Surrogate-model predictions for materials that may not exist (not simulated directly)

With ML-r2SCAN, we obtain for Nb$_{2}$AuPt (Pmmm) an E$_{f}$ of -0.4 eV/atom.
With ML-r2SCAN, we obtain for Y6Pt2C (P21/c) an E$_{f}$ of -0.8 eV/atom.
With ML-r2SCAN, we obtain for OsSb2Te (P1) an E$_{f}$ of -0.1 eV/atom.
With ML-r2SCAN, we obtain for Ra$_{3}$OsO$_{6}$ (I4/m) an E$_{f}$ of -2.3 eV/atom.